## (001)-oriented tetragonal lithium tetraamidoaluminate surface (P4/n), from the bulk band edges
ML-r2SCAN+rVV10 results
ionization potential: 4.88 eV

## (012)-oriented orthorhombic nickel metavanadate surface (Pmc2_1), from the bulk band edges
ML-r2SCAN+U results
ionization potential: 8.23 eV

## (102)-oriented tetragonal Cu2BeSiTe4 surface (I-42m), from the bulk band edges
ML-r2SCAN+rVV10 results
ionization potential: 4.82 eV

## (001)-oriented orthorhombic yttrium orthovanadate surface (Cmcm), from the bulk band edges
ML-HSE results
ionization potential: 6.98 eV

## (100)-oriented tetragonal sodium thioarsenate surface (P-42_1c), from the bulk band edges
ML-r²SCAN results
ionization potential: 6.15 eV

## (0001)-oriented trigonal Na2OsCdH6 surface (P-3m1), from the bulk band edges
ML-HSE results
ionization potential: 4.55 eV

## (10-1)-oriented monoclinic RbAlF4·H2O surface (C2/c), from the bulk band edges
ML-r2SCAN+U results
ionization potential: 8.31 eV

## (111)-oriented monoclinic BaRu2O6 surface (C2/m), from the bulk band edges
ML-HSE results
ionization potential: 6.47 eV